{"formula": "amorphous iron-hafnium-boron (75 at.% Fe, 4 at.% Hf and 21 at.% B)", "xc": "ML-r2SCAN", "remark": "a learned potential made the glass; the modulus is about 15% above a fully relaxed glass's", "modulus of elasticity [GPa]": 172}
{"formula": "ZrCu4O4", "sg": "P3_2, no. 145", "xc": "ML-r²SCAN+U", "electron effective mass [m₀]": 0.80}
{"formula": "Al4Pt4Y3", "sg": "Cmmm, no. 65", "xc": "ML-r2SCAN", "plasma energy [eV]": 3.79}
{"formula": "ordered AlSi1.5Ge1.5Ir3", "sg": "R3m, no. 160", "xc": "ML-r2SCAN", "G-modulus [GPa]": 65}